# Properties predicted by machine learning for real and hypothetical materials

Formula & Space group & Theory & Room-temperature resistivity [uOhm cm] \\
\hline
TaFe$_2$O$_3$ & P$\bar{1}$, no. 2 & ML-r2SCAN meta-GGA & 75 \\
manganese monosilicide (MnSi) & P1, no. 1 & ML-DFT (PBEsol) & 96 \\
BaRhBiSb & Cmcm, no. 63 & ML-r2SCAN meta-GGA & 43.1 \\
BaTiCu2 & Cmcm & ML-PBEsol + spin-orbit coupling & 78 \\
Th$_{12}$Te$_8$Ru$_3$Rh & Cmcm, no. 63 & ML-DFT (PBEsol) & 107 \\
DyPt₂Al₃ & Amm2 & ML-r2SCAN meta-GGA & 23.1 \\
Ba$_{16}$Sr$_3$Zn$_5$Ag$_2$Rh & P4mm, no. 99 & ML-r2SCAN meta-GGA & 82 \\
Ti7Cr6 & R-3m & ML-DFT (PBEsol) & 115 \\
Ca$_2$Pt$_{12}$As$_7$ & P$\bar{6}$, no. 174 & ML-DFT (PBEsol) & 148 \\
MoNi$_3$ & Pm$\bar{3}$m, no. 221 & ML-r2SCAN meta-GGA & 20.5 \\
La$_3$PtZn & P$\bar{1}$, no. 2 & ML-DFT (PBEsol) & 188 \\
TiZn$_2$Ga$_5$PdRh$_2$ & P4/mmm, no. 123 & ML-r2SCAN meta-GGA & 25.9 \\
TaPdAu2 & Ia-3d & ML-r2SCAN meta-GGA & 24.3 \\
PtGaSi$_2$ & P$\bar{1}$, no. 2 & ML-r2SCAN meta-GGA & 31.9 \\
UPb & R-3m & ML-DFT (PBEsol) & 54 \\
Li$_3$V$_6$P$_6$N$_5$ & Cmmm, no. 65 & ML-r2SCAN meta-GGA & 61 \\